Task: estimate the ML-r2SCAN+rVV10 result for melt-quenched amorphous 53.8Al2O3–46.2SiO2 (mol%) (remark: a learned potential made the glass).
Answer: average bond length d_avg 1.758 Å